Hg3Ge2B4CO10 (space group C2/c) by ML-DFT (r2SCAN) => hole mass 2.12 m_e
Ge4Mo3SO20 (space group P-1) by ML-DFT (r2SCAN) => hole mass 8.5 m_e
ordered Ga0.2Al0.8As (space group Cmc2_1) by ML-r²SCAN+rVV10 => hole mass 0.59 m_e
MgPtTeO6 (space group P-31c) by ML-DFT (r2SCAN) => hole mass 3.4 m_e
Na23Nb8O32 (space group P1) by ML-DFT (r2SCAN) => hole mass 20.0 m_e
V2O2(ScO4) (space group P212121) by ML-r²SCAN+U => hole mass 9.7 m_e
ZnWO3F2 (space group Cmcm) by ML-DFT (r2SCAN) => hole mass 2.69 m_e
potassium lithium platinum chloride KLiPtCl6 (space group P-6) by ML-r²SCAN+rVV10 => hole mass 5.8 m_e
Sr3TaP3O (space group C2221) by ML-r²SCAN+rVV10 => hole mass 0.99 m_e
LiCuP8Se6Br2 (space group P-3) by ML-r²SCAN+rVV10 => hole mass 2.48 m_e
Ga2ZrO5 (space group C2/c) by ML-DFT (r2SCAN) => hole mass 2.71 m_e
BiGeTe3 (space group P-31m) by ML-r²SCAN+rVV10 => hole mass 0.40 m_e
MnSeO4·5H2O (space group P-1) by ML-r²SCAN+U+rVV10 => hole mass 16.8 m_e
copper indium molybdenum oxide CuInMo3O8 (space group P1) by ML-DFT (r2SCAN) => hole mass 6.2 m_e
Sr3PbSe4 (space group Pm-3m) by ML-r²SCAN+rVV10 => hole mass 0.182 m_e
Cs2CaH2Cl2 (space group I4/mmm) by ML-r²SCAN+rVV10 => hole mass 2.64 m_e
HfWSe4Cl2 (space group C2) by ML-r²SCAN+rVV10 => hole mass 0.92 m_e
neodymium indium tungsten oxide NdInW2O8 (space group P-3m1) by ML-r²SCAN+U => hole mass 3.5 m_e
nickel manganese tin oxide NiMn2SnO6 (space group R3) by ML-r²SCAN+U => hole mass 1.52 m_e
Zn3MoO6 (space group P3) by ML-DFT (r2SCAN) => hole mass 2.78 m_e
Na8CeMn6O18 (space group R-3m) by ML-DFT (r2SCAN) => hole mass 7.9 m_e
gallium vanadium oxide Ga4V2O11 (space group R32) by ML-DFT (r2SCAN) => hole mass 5.8 m_e
barium rhodium hydride BaRhH5 (space group Pbcm) by ML-DFT (r2SCAN) => hole mass 1.28 m_e
strontium aluminum arsenide Sr5Al2As6 (space group Pbam) by ML-r²SCAN+rVV10 => hole mass 0.57 m_e
CrZrNbO6 (space group P42nm) by ML-r²SCAN+U => hole mass 7.9 m_e
GeAsSe (space group C2/m) by ML-r²SCAN+rVV10 => hole mass 0.54 m_e
Er2Zn2Cr8Ni2S19 (space group F-43m) by ML-DFT (r2SCAN) => hole mass 4.2 m_e
Au3CI5 (space group P-1) by ML-r²SCAN+U => hole mass 0.99 m_e
Tl2Ga4H3Cl10 (space group P6_3/mmc) by ML-r²SCAN+rVV10 => hole mass 8.1 m_e
CNS2F5 (space group P-1) by ML-r²SCAN+rVV10 => hole mass 7.8 m_e
Li2RbK2ReO6 (space group C2/c) by ML-DFT (r2SCAN) => hole mass 8.5 m_e
CsCo(SO4)2 (space group P-1) by ML-r²SCAN+U => hole mass 8.3 m_e